LaIr2 on Ga2AsP(110) was studied in ML-r²SCAN with HSE06 band edges (remark: this method failed a lab check), where its p-SBH equals 0.77 eV.

Sr2PdAl (P21/m) was studied in ML-r²SCAN, where its cohesive energy equals 3.25 eV atom⁻¹.

Within ML-r²SCAN, La2Co (Pnma) is found to have a color coordinate L* of 79.7.

Ba11Si2Ir2Pd12 (Amm2) was studied in ML-r²SCAN, where its real part of the dielectric constant at a wavelength of 633 nm equals 2.8.